ML estimates for real and hypothetical materials (not simulated directly).

crystal	space group	method	smallest eigenvalue of the unscreened plasma frequency tensor [eV]
La12V5C2N5	C2/m	ML-r²SCAN	1.22
YMnAlSn2	I-4m2	ML-r²SCAN	1.98
MgGaAgIn	P4mm	ML-r²SCAN	7.68
Sr3Pt2Ga9	Immm	ML-r²SCAN	3.18
Se2RhZn	Cmcm	ML-r²SCAN	1.49
RhAlF	P4/nmm	ML-r²SCAN	0.89
Nb8Ag	I4/mmm	ML-r²SCAN	4.36
Ni2Cu3Ga2	P-1	ML-r²SCAN	5.38
LaMg5Al4	P4/mmm	ML-r²SCAN	3.42
CuZn	Pm-3m	ML-r²SCAN+rVV10	9.12
La2Mo2Ge2C	C2/m	ML-r²SCAN	1.75
Zr2SbAl	P4/mmm	ML-r²SCAN	3.47
Sr6La4Cu6SnPd5	Cmc21	ML-r²SCAN	1.45
Y4PdRh3	P-3	ML-r²SCAN	2.75
Nb6MnIr5	Immm	ML-r²SCAN	4.44
Zn7InIr5Pd6	P-3	ML-r²SCAN	3.56
PrSb4Te7	P-3m1	ML-r²SCAN+rVV10	1.02
LaMg4Ni	Pmma	ML-r²SCAN	2.58
Sr2CoMo3P5	Pmn21	ML-r²SCAN+rVV10	1.05
Mg5Cu2TeAs	Pm-3m	ML-r²SCAN+rVV10	3.52
Zn6Pt5Ni	Cmmm	ML-r²SCAN	6.19
Hf3VSe8	R-3m	ML-r²SCAN+rVV10	0.47
P3CuB2	C2/m	ML-r²SCAN	1.52
Pt2RhGe	I4/mcm	ML-r²SCAN	3.10
CaLaAlIn5Ga	P2/m	ML-r²SCAN	3.80
YMnAuGe2	I-4m2	ML-r²SCAN	3.35
La4Pt2In5	P2/m	ML-r²SCAN	2.77
Ca3Sc3Au4	Amm2	ML-r²SCAN	2.00
YMg2Ni2	C2/m	ML-r²SCAN	3.87
SrAg3In	Cm	ML-r²SCAN	3.81
InIrRu5	P4/mmm	ML-r²SCAN	4.00
Li3Ti2FeB9	R-3m	ML-r²SCAN	1.15